Machine-learning estimates, not calculations

InTe (110) grown on RbLaO2 (10-14); estimated r2SCAN+rVV10 (remark: this method failed a lab check: work of separation); work of separation per unit area: 0.5 J m-2
YSi (111) grown on hexagonal CdSe (10-10); estimated r2SCAN+rVV10 (remark: this method failed a lab check: work of separation); work of separation per unit area: 0.97 J m-2